These calculated values have been blurred a little, so none is exact.

For reference, the approximate r2SCAN+rVV10 ideal work of separation for a Li3PO4(101)/AlInN2(010) [wurtzite (10-10)] junction is about 1.11 J/m².
Here the ideal work of separation for Pnma NiSi(001) on Cmcm ZrTe5(010) is given by approximate r2SCAN+rVV10 as about 0.24 J/m².
Approximate r2SCAN+rVV10 ideal work of separation for a Pb2ZrTiO6(100) [perovskite (110)]/Ag2SO4(011) junction: 1.0 J/m².
For a Bi3Se4(0001)/Ba3MgNb2O9(0001) junction (remark: this method failed a lab check: work of separation), the ideal work of separation at the approximate r2SCAN+rVV10 level of theory is 0.58 J/m².
For a Ba3SnO(100)/PbZrO3(001) junction (remark: this method failed a lab check: work of separation), approximate r2SCAN+rVV10 gives the ideal work of separation as 1.3 J/m².
Result for Pbcn Mo2C(010) on Fd-3m YNi2(110), approximate r2SCAN+rVV10 level, ideal work of separation: 4.3 J/m².
Question: For Fd-3m C(100) on Cmc21 Si2N2O(110), what is the ideal work of separation in approximate r2SCAN+rVV10? Answer: about 2.3 J/m².
Estimated ideal work of separation for a cubic CdSe(110)/CaCl2(010) junction (approximate r2SCAN+rVV10): 0.7 J/m².
In the approximate r2SCAN+rVV10 description of bilayer TaMnTe3 (remark: this method failed a lab check: work of separation), the W_sep is about 0.44 J/m².
Evaluating the ideal work of separation for Fm-3m ScSb(100) on P4/nmm LaCuOSe(102) (remark: this method failed a lab check: work of separation) with approximate r2SCAN+rVV10 gives about 0.72 J/m².
Q: What is the approximate r2SCAN+rVV10 ideal work of separation for a KNdTe2(10-11)/BaMg2P2(10-11) junction? A: about 1.03 J/m².
